These calculated values have been blurred a little, so none is exact

wurtzite GaN (P63mc), interstitial F atom and the F interstitial side by side
functional: approximate HSE06
remark: the host may rearrange around F_i–F_i(+2); a lower state of F_i–F_i(+2) may be missing; F_i can rearrange into a lower defect
pair binding energy for a Fermi level at the valence band's top: 3.87 eV

α-quartz SiO2, interstitial O directly beside a single Hf atom replacing Si
functional: approximate HSE06
binding energy (positive if they attract) (Hf_Si(0) + O_i(0) → Hf_Si–O_i(0)): 0.68 eV

β-Si3N4, B_Si-Si_N complex
functional: approximate HSE06
remark: B_Si–Si_N(0) can rearrange into a lower defect; B_Si–Si_N can rearrange into a lower defect
defect-pair binding energy for B_Si(-1) + Si_N(+1) → B_Si–Si_N(0): 1.86 eV

zircon, ZrSiO4, La at a site normally held by Zr with substitutional Al on the Si site as its nearest neighbour
functional: approximate HSE06
binding energy (Fermi level at the host's own trapped electron's level): -0.39 eV

hafnon, HfSiO4, H_i defect directly beside a single Si vacancy
functional: approximate HSE06
remark: the host may rearrange around v_Si–H_i(+1); v_Si(0) can rearrange into a lower defect; v_Si can rearrange into a lower defect
pair binding energy at total charge +1: 2.4 eV

c-In2O3, complex of a Mo_In substitution and Zn in place of one In atom
functional: approximate HSE06
neutral complex dissociation energy: 3.19 eV

3C-SiC, vacancy of C next to a vacancy of C
functional: approximate HSE06
binding energy for E_F pinned at mid-gap: -0.08 eV

rutile TiO2, first-neighbour pair formed by substitutional F on the O site and the Ti vacancy
functional: approximate HSE06
remark: sensitive to the host's soft mode; F_O–v_Ti(+2) can rearrange into a lower defect; the host may rearrange around F_O–v_Ti(+2); a lower state of F_O–v_Ti(+2) may be missing; F_O–v_Ti can rearrange into a lower defect; the host may rearrange around v_Ti(0)
stabilization energy of the pair in F_O(+1) + v_Ti(0) + h⁺ → F_O–v_Ti(+2): 0.32 eV

bulk 2H-MoS2, 1NN complex of an empty Mo lattice site with a single Ti atom replacing Mo
functional: approximate HSE06
remark: Ti_Mo–v_Mo(-3) may not be converged; v_Mo(-3) may not be converged
binding energy (positive if they attract) (Fermi level at the conduction band's bottom): -0.61 eV

zinc-blende InP, Si occupying one In site paired with substitutional O on the P site at nearest-neighbour distance
functional: approximate HSE06
binding energy (positive if they attract) (Fermi level at the valence band's top): 0.37 eV

InGaZnO4 (P2/m), single H interstitial in the first coordination shell of N on the O sublattice, an ordered alloy
functional: approximate HSE06
stabilization energy of the pair in N_O(-1) + H_i(+1) → N_O–H_i(0): 1.17 eV

monoclinic ZrO2, complex of N replacing an O atom and Ti at a Zr site
functional: approximate HSE06
binding energy (attraction positive) for N_O(+4) + Ti_Zr(0) → N_O–Ti_Zr(+4): 0.79 eV

polar orthorhombic HfO2 (Pca21), vacancy of O next to interstitial H
functional: approximate HSE06
energy gain upon v_O(-2) + H_i(-1) → v_O–H_i(-3): 0.66 eV

silicon, first-neighbour pair formed by a single As atom replacing Si and a single Se atom replacing Si
functional: approximate HSE06
pair binding energy for a Fermi level at mid-gap: 0.49 eV

α-Al2O3 (R-3c), C on the O site paired with C on the O site
functional: approximate HSE06
remark: a level of C_O–C_O may be missing
binding energy for all-neutral constituents: 4.02 eV

SiGe, ordered as zinc blende (the real alloy is random), P occupying one Ge site paired with Ga on the Si sublattice at nearest-neighbour distance
functional: approximate HSE06
binding energy with the Fermi level at the conduction band's bottom: 0.76 eV

zinc-blende AlAs, Be in place of one Al atom paired with Si substituting for Al
functional: approximate HSE06
binding energy (positive if they attract) (between neutral defects): 3.03 eV

zinc-blende GaAs, As on Ga's site next to Te on As's site
functional: approximate HSE06
reaction energy gain for As_Ga(0) + Te_As(+1) → As_Ga–Te_As(+1): 0.92 eV

diamond, substitutional Mg on the C site adjacent to substitutional Mg on the C site
functional: approximate HSE06
remark: Mg_C–Mg_C(+2) is lower with its parts further apart; Mg_C–Mg_C(+2) may not be converged; a lower state of Mg_C–Mg_C(+2) may be missing
binding energy (positive if they attract) (Mg_C(+1) + Mg_C(+1) → Mg_C–Mg_C(+2)): 3.56 eV

beta-Ga2O3, In atom occupying a Ga site paired with a Zn_Ga substitution
functional: approximate HSE06
binding energy (positive if they attract) (In_Ga(0) + Zn_Ga(-1) → In_Ga–Zn_Ga(-1)): 0.01 eV

h-BN (P63/mmc), Be_B-H_i complex
functional: approximate HSE06
equilibrium binding energy at the valence band's top: 1.19 eV

periclase (MgO), nearest-neighbour pair of the F-on-O substitution and the V_O defect
functional: approximate HSE06
binding energy associated with F_O(+1) + v_O(0) → F_O–v_O(+1): 0.01 eV

zinc-blende ZnS, V_Zn defect and a vacancy on the S sublattice on neighbouring sites
functional: approximate HSE06
association energy for v_S(+2) + v_Zn(-2) → v_S–v_Zn(0): 2.57 eV

alpha-CaF2, vacancy of Ca next to interstitial H
functional: approximate HSE06
complex binding energy for total charge -1: 1.93 eV

rutile SnO2, Ga substituting for Sn paired with Zn on the Sn site
functional: approximate HSE06
remark: the host may rearrange around Ga_Sn–Zn_Sn(-1)
binding energy associated with Ga_Sn(-1) + Zn_Sn(0) → Ga_Sn–Zn_Sn(-1): 0.52 eV

wurtzite AlN, Li at an Al site next to interstitial H
functional: approximate HSE06
neutral complex dissociation energy: 4.87 eV

zinc-blende CdTe, 1NN complex of As at a site normally held by Te with substitutional Ga on the Cd site
functional: approximate HSE06
neutral-state association energy: 1.65 eV

quartz-type GeO2, single P atom replacing Ge directly beside the H interstitial
functional: approximate HSE06
remark: the host may rearrange around P_Ge–H_i(0)
binding energy with pair and constituents neutral: 1.58 eV

wurtzite ZnO (P63mc), S on O's site next to a vacancy of O
functional: approximate HSE06
binding energy with pair and constituents neutral: 0.12 eV

In0.5Ga0.5As, with In and Ga in alternate (001) planes (the real alloy is mostly random), S replacing an As atom paired with a Si atom occupying an In site
functional: approximate HSE06
binding energy of the +2 complex: -0.71 eV

zinc-blende BAs, arsenic replacing a boron atom beside arsenic in place of one boron atom
functional: approximate HSE06
defect-pair binding energy for As_B(+1) + As_B(+1) → As_B–As_B(+2): -0.55 eV

bixbyite Y2O3, complex of a calcium atom occupying an yttrium site and silicon on the yttrium site
functional: approximate HSE06
binding energy associated with Ca_Y(-1) + Si_Y(+2) → Ca_Y–Si_Y(+1): 0.58 eV